Estimated by a model fitted to DFT

ML-predicted r2SCAN+rVV10 run on BaPd (010)/Pd3S (111) junction finished: W_sep = 2.05 J m⁻²
ML-predicted r2SCAN+rVV10 run on Sn (110)/Ac (111) junction finished: W_sep = 2.05 J m⁻²
ML-predicted r2SCAN+rVV10 run on GdVO4 (110)/BeSe (100) junction finished: W_sep = 0.95 J m⁻²
ML-predicted r2SCAN+rVV10 run on IrO2 (100)/V5Si3 (110) junction finished: W_sep = 5.57 J m⁻²
ML-predicted r2SCAN+rVV10 run on 4H SiC (0001)A/CrCl3 (0001) junction finished: W_sep = 0.43 J m⁻²
ML-predicted r2SCAN+rVV10 run on I4/mmm Gd2BiO2(101) on Pnma Pt3Ge2(101) finished: W_sep = 1.51 J m⁻²
ML-predicted r2SCAN+rVV10 run on As (0001)/Hf3Ge2 (110) junction finished: W_sep = 2.16 J m⁻²
ML-predicted r2SCAN+rVV10 run on CuSbS2 (001)/OsP2 (101) junction finished: W_sep = 1.23 J m⁻²
ML-predicted r2SCAN+rVV10 run on Ba2HfS4 (001)/Cu3VSe4 (100) junction finished: W_sep = 0.77 J m⁻²
ML-predicted r2SCAN+rVV10 run on Cmce CoGe2(110) on P63/mmc Ti3AlC2(0001) finished: W_sep = 4.59 J m⁻²
ML-predicted r2SCAN+rVV10 run on Co2FeAl (111)/NiTe2 (0001) junction finished: W_sep = 2.86 J m⁻²
ML-predicted r2SCAN+rVV10 run on CuAu (101)/Zr-ended Zr2SnC (0001) stack (remark: this method has passed no lab check, and failed one on pairs that react) finished: W_sep = 3.75 J m⁻²
ML-predicted r2SCAN+rVV10 run on P63/mmc Ta4AlC3(0001) on P63/mmc Tl(0001) finished: W_sep = 2.22 J m⁻²
ML-predicted r2SCAN+rVV10 run on AgGaSe2 (101)/BP (110) junction finished: W_sep = 0.77 J m⁻²
ML-predicted r2SCAN+rVV10 run on Fm-3m TiC(100) on Fm-3m Na2O(110) (remark: this method failed a lab check: work of separation) finished: W_sep = 0.9 J m⁻²
ML-predicted r2SCAN+rVV10 run on Co2FeAl (110)/OsP2 (101) junction (remark: this method failed a lab check: work of separation) finished: W_sep = 3.34 J m⁻²
ML-predicted r2SCAN+rVV10 run on cubic TaN (100)/SmSF (001) junction (remark: this method failed a lab check: work of separation) finished: W_sep = 1.37 J m⁻²
ML-predicted r2SCAN+rVV10 run on AuZn (110)/NiSi (001) junction finished: W_sep = 2.56 J m⁻²
ML-predicted r2SCAN+rVV10 run on MgAu (111)/Sm (0001) junction finished: W_sep = 2.41 J m⁻²
ML-predicted r2SCAN+rVV10 run on Pt2B (0001)/Hf3AlN (001) junction finished: W_sep = 4.36 J m⁻²
ML-predicted r2SCAN+rVV10 run on bcc W (111)/Cu2SnTe3 (101) junction finished: W_sep = 2.93 J m⁻²
ML-predicted r2SCAN+rVV10 run on Fm-3m SnF3(100) on Pca21 PtGeSe(010) finished: W_sep = 0.44 J m⁻²
ML-predicted r2SCAN+rVV10 run on Ru (10-10)/ZrGe2 (010) junction finished: W_sep = 4.43 J m⁻²
ML-predicted r2SCAN+rVV10 run on Zr (0001)/YOF (0001) junction (remark: this method failed a lab check: work of separation) finished: W_sep = 0.78 J m⁻²